Approximate values from a learned model for known or invented materials

ML-r²SCAN gives Ni₈Ir(112) surface (space group I4/mmm) an adsorption energy of O by r2SCAN of -0.06 eV. ML-r²SCAN+U, with HSE06's ε∞ predicts that ZnMo₂O₅ (space group Cmcm) has a static dielectric constant of 15.1. ML-r²SCAN+rVV10 predicts that TlSeBr (space group Pmmn) (at T = 300 K) has an isotopically pure lattice thermal conductivity of 0.68 W/(m K). ML-r²SCAN predicts that Ca3Ni5 (space group Cmcm) has a resistivity at 300 K of 23.6 μΩ cm. ML-r²SCAN+rVV10 predicts that AgIn₂O₂(OH)₄ (space group P1̄) has an electron effective mass of 4.7 m_e. ML-r²SCAN+rVV10 gives amorphous Te₀.₄₅Mg₀.₂₆Ga₀.₂₃In₀.₀₆ (remark: a learned potential made the glass) a formation energy of -0.51 eV/atom. an ML model of a learned potential predicts that amorphous Se₀.₄₉Sb₀.₂₆Ga₀.₂₅ has a density of 5.13 g/cm³. ML-r²SCAN+rVV10 gives MgCdTeSe (space group Cc) (at T = 300 K) an isotopically pure lattice thermal conductivity of 4.3 W/(m K).